Calculated results with some random noise added

| Formula | Space group | System | Method | Remark | Result |
|---|---|---|---|---|---|
| C | Fd-3m | Hf_int in charge state +1, diamond-cubic, unpaired electrons: 1 | approximate r2SCAN | In r2SCAN a form with the displaced host atom further from the guest, or the host further rearranged, lies up to 1.2 eV below the lowest compact form | migration barrier (in all three dimensions) 2.88 eV |
| rutile GeO2 | - | H interstitial [+1] | approximate r2SCAN | - | diffusion barrier (along [0 0 1]) 0.66 eV |
| Y3Al5O12 | Ia-3d | interstitial Sb diffusion, garnet, charge -1 | approximate r2SCAN | In r2SCAN a form with the displaced host atom further from the guest, or the host further rearranged, lies up to 0.4 eV below the lowest compact form; The lowest form's or the saddle's largest moves, in the smaller cell and then in HSE06, add up to over 0.8 Å, so HSE06's value is less sure | rate-limiting migration barrier (in all three dimensions) 0.68 eV |
| fcc Ir | - | vacancy-mediated vanadium diffusion on the Ir sublattice | approximate DFT (r2SCAN) | - | migration barrier for 3D diffusion 2.73 eV |
| fcc Ni | - | mobile interstitial He | approximate r2SCAN | - | diffusion barrier (in all three dimensions) 0.51 eV |
| bulk 2H-WSe2 | - | mobile interstitial Ag carrying total charge +1 | approximate r2SCAN | - | energy barrier for diffusion (excluding formation) (within the (0 0 1) plane) 0.62 eV |
| polar orthorhombic HfO2 | - | F(O) diffusing via V(O) in charge state +3 | approximate r2SCAN | The guest and the vacancy have formal charges of one sign, so they may repel, and be kept together only by the definition | long-range migration barrier (along [0 0 1]) 0.24 eV |
| MgO | Fm-3m | Cl_O–V_O complex carrying total charge +1, rock-salt | approximate r2SCAN | At the highest saddle the closed shell isn't the lowest electronic state | migration barrier (in all three dimensions) 4.55 eV |
| ZnSe | F-43m | 0 state of interstitial Ni atoms, zinc-blende | approximate HSE06 | - | diffusion barrier (in all three dimensions) 0.38 eV |
| SiC | - | O_int in charge state 0, 3C | approximate r2SCAN | r2SCAN's barrier changed by +0.33 eV from the smaller supercell to the larger, so it may not be converged in the cell's size | activation energy for migration (in all three dimensions) 2.65 eV |
| Al2O3 | - | interstitial P atoms, q = -1, corundum | approximate r2SCAN | - | migration barrier (in all three dimensions) 1.4 eV |
| wurtzite GaN | - | Ga-site Ti with an adjacent Ga vacancy, q = -2 | approximate HSE06 | - | hopping barrier for long-range diffusion (within the (0 0 1) plane) 2.21 eV |
| hcp Ti | - | vacancy-mediated Mn_Ti (V_Ti partner) | approximate r2SCAN | - | diffusion barrier (within the (0 0 1) plane) 1.63 eV |
| Ge | - | Ta on interstitial sites with charge +2, diamond-cubic, unpaired electrons: 3 | approximate HSE06 | - | activation energy for migration (in all three dimensions) 1.88 eV |
| silicon | - | B_Si + V_Si complex carrying total charge 0, unpaired electrons: 1 | approximate r2SCAN | - | activation energy for migration (in all three dimensions) 2.17 eV |
| GaAs | - | -3 state of Y_Ga with a neighbouring V_Ga, zinc-blende | approximate HSE06 | - | migration enthalpy (in all three dimensions) 2.38 eV |